| Formula | Functional | Remark | Predicted Tauc gap [eV] |
|---|---|---|---|
| amorphous Si51Co49 oxynitride with 10% N | ML-r²SCAN with HSE06's shift | a learned potential made the glass; this method failed a lab check | 4.4 |
| amorphous Sn0.77Zn0.23OxNy (N/(N+O) = 0.43) | ML-r²SCAN with HSE06's shift | a learned potential made the glass; this method failed a lab check | 1.8 |